{"compound": "hexagonal rhodium monohydride", "space_group": "P6_3/mmc, #194", "method": "ML-r²SCAN, quasi-harmonic to first order", "mean linear thermal expansion at 300 K by r2SCAN [10⁻⁶/K]": 10.0}
{"compound": "Mg0.6875Cd0.3125Se/Mg0.875Cd0.125Se heterojunction grown on Zn0.25Cd0.75Se(001)", "method": "ML-HSE06 + spin-orbit coupling", "remark": "this method failed a lab check", "hole barrier from the first layer into the second [eV]": 0.16}
{"compound": "(0001) hexagonal Ba2SnZn surface", "space_group": "P6_3/mmc, #194", "method": "ML-RPBE", "adsorption energy of C by RPBE [eV]": 3.56}
{"compound": "Pd2Si(10-10) on top of SmSI(0001)", "method": "ML-r²SCAN+rVV10", "remark": "this method failed a lab check", "work of separation [J/m²]": 0.34}
{"compound": "NiSb(10-10)/BaO(100) Schottky contact", "method": "ML-r²SCAN+rVV10 with HSE06 band edges", "remark": "this method failed a lab check", "electron barrier [eV]": 2.01}
{"compound": "Al(100)/Rb2CaH4(001) Schottky contact", "method": "ML-r²SCAN+rVV10 with HSE06 band edges", "remark": "this method failed a lab check", "electron barrier [eV]": 2.53}
{"compound": "Rh(110)/single-layer Bi2Se3", "method": "ML-r²SCAN+rVV10 with HSE06 band edges", "remark": "this method failed a lab check", "electron barrier [eV]": -0.49}
{"compound": "monoclinic Na4SiZn2S6", "space_group": "C2, #5", "method": "ML-r2SCAN meta-GGA", "mean lattice thermal conductivity with one isotope of each element at 300 K by the Boltzmann equation in r2SCAN [W/(m K)]": 0.79}
{"compound": "tetragonal RbEu3Nb4O12", "space_group": "P4/mmm, #123", "method": "ML-HSE06 hybrid DFT", "estimated band gap [eV]": 0.00}
{"compound": "triclinic CaBi(PO4)Cl2", "space_group": "P-1, #2", "method": "ML-HSE06 hybrid DFT", "estimated band gap [eV]": 5.06}
{"compound": "Nb2VB6", "space_group": "P6/mmm", "system": "(10-10) surface", "method": "ML-r2SCAN meta-GGA", "work function [eV]": 4.28}
{"compound": "HoN(100)/InSe(0001) (P6_3/mmc)", "method": "ML-r²SCAN+rVV10 with HSE06 band edges", "remark": "4f levels left out", "valence offset (film less substrate) [eV]": 1.17}
{"compound": "cubic HfOs3C4", "space_group": "Pm-3m, #221", "system": "neutral point defect V_C, C-rich", "method": "ML-r2SCAN meta-GGA", "formation energy [eV]": -0.53}
{"compound": "(010) orthorhombic Mg2(BO3)F surface", "space_group": "Pbca, #61", "method": "ML-r2SCAN meta-GGA", "ionization energy [eV]": 5.99}
{"compound": "monoclinic Sr3Cu3(PO4)4", "space_group": "P2_1/c, #14", "method": "ML-r2SCAN meta-GGA", "electronic permittivity by r2SCAN": 3.17}
{"compound": "monoclinic AgLaPd2O6", "space_group": "C2/m, #12", "method": "ML-r²SCAN+U", "bulk modulus [GPa]": 104}
{"compound": "monoclinic Ag2(BF4)F2", "space_group": "Pm, #6", "method": "ML-r²SCAN+rVV10", "formation energy [eV per atom]": -2.07}
{"compound": "rhombohedral WMnB4", "space_group": "R-3m, #166", "method": "ML-r2SCAN meta-GGA", "bulk modulus [GPa]": 265}
{"compound": "Mo", "space_group": "Im-3m", "system": "dilute Te solute", "method": "ML-r2SCAN meta-GGA", "heat of solution from its element [eV]": 1.59}
{"compound": "Rb3GdSi2Bi6Te3O13", "space_group": "P63/mmc", "method": "ML-r2SCAN meta-GGA", "bulk modulus [GPa]": 42.1}
{"compound": "Al0.1875In0.8125As/In0.4375Ga0.5625As0.6875P0.3125 heterojunction grown on In0.5Al0.5As(001)", "method": "ML-HSE06 + spin-orbit coupling", "remark": "this method failed a lab check", "electron barrier from the first layer into the second [eV]": 0.08}
{"compound": "tetragonal CsCuS", "space_group": "P4/nmm, #129", "method": "ML-HSE06 hybrid DFT", "estimated band gap [eV]": 1.86}
{"compound": "cubic CaLaAsTe", "space_group": "F-43m, #216", "method": "ML-r2SCAN meta-GGA", "mean lattice thermal conductivity with one isotope of each element at 300 K by the Boltzmann equation in r2SCAN [W/(m K)]": 5.7}
{"compound": "orthorhombic Tl2Cu2GeSe4", "space_group": "Ibam, #72", "system": "point defect V_Tl", "method": "ML-r²SCAN+rVV10 with HSE06 band edges", "remark": "further charges may be stable", "transition level above valence band (0/-1) [eV]": 0.02}
{"compound": "bilayer In2Te5 (space group 15)", "method": "ML-r²SCAN+rVV10", "remark": "this method failed a lab check", "work of separation [J/m²]": 0.283}
{"compound": "monoclinic KBiAs2Se7", "space_group": "C2, #5", "method": "ML-r2SCAN meta-GGA", "electron effective mass [electron masses]": 0.54}
{"compound": "AlW", "space_group": "Imma", "method": "ML-r2SCAN meta-GGA", "estimated band gap [eV]": 0.00}
{"compound": "CoAl(110)–ZnO(11−20) interface", "method": "ML-r²SCAN+rVV10", "remark": "this method failed a lab check", "work of separation [J/m²]": 1.75}
{"compound": "monoclinic ZnLu2TeO6", "space_group": "Pm, #6", "method": "ML-r2SCAN meta-GGA", "static dielectric constant": 15.7}
{"compound": "P63/mmc Mg(0001) on F-43m CdSe(100)", "method": "ML-r²SCAN+rVV10 with HSE06 band edges", "remark": "this method failed a lab check", "electron barrier [eV]": -0.05}
{"compound": "monoclinic hafnium zirconate", "space_group": "P2/c, #13", "method": "ML-r²SCANh", "static dielectric constant": 22.0}
{"compound": "Cs4Cd6Te7S", "space_group": "Cm", "system": "Te and Cd on each other's sites, charge: 0", "method": "ML-r²SCAN+rVV10", "energy to exchange two nearby atoms [eV]": 2.92}